# Values estimated by a neural network for possibly hypothetical materials (not first-principles results)

ML-r2SCAN meta-GGA predicts that monoclinic intermetallic Sr6Pa4Al12Pt5 (C2/m) has a lightness (L*) of 79.2.